Estimates, from a fitted model

For each compound: ML-estimated electronic permittivity; ML-estimated bandgap [eV]
Y2RhF9 is 2.37 3.64
Al2NiZrO6 is 3.78 3.97
PRhO4 is 4.50 2.48
RbNaSe is 3.60 2.70
Ta6Co2P4Pb3O31 is 4.08 2.93
Li3Fe3SnO7 is 4.36 1.97
Rb2V4SnPt3S12 is 7.4 0.95
EuCd2P1.96As0.04 is 12.5 1.22
ZnCl is 3.75 4.09
BF is 2.18 7.15
K2Sr12SbO3F23 is 2.28 6.17
Cu2Bi2Se3O11 is 4.19 2.55
LiMgF3 is 1.89 11.84
KBaF3 is 2.02 10.03
Rb2.97Tl0.03LaBr6 is 2.69 4.95
Sr2IrSe4 (space group I4/mmm) is 8.2 0.55
Sn2Sb2SeS4 is 12.2 1.17
CsRb2Fe3F10 is 2.20 3.68
HgPr2S4 is 6.9 2.02
SBr4 (sulfur tetrabromide) is 4.99 2.40
KNa2PO4 is 2.31 6.09
Sc0.9Sr0.1N (space group Fm-3m) is 8.4 1.44
RbHCl2 is 2.39 7.81
Nd0.3O1.9Zr0.7 is 4.47 4.72
Cu2ZnSnS0.67Se3.33 is 8.7 1.11
Ta2CoH4O8 is 3.92 3.13
EuB2F8 is 1.84 5.35
CoInSe2 is 11.7 0.66
SnP6O17 is 2.51 6.00
Rb0.98Cs0.02F is 1.94 10.13
Ta2Ni3O8 is 4.62 3.32
VBiF8 is 2.77 3.33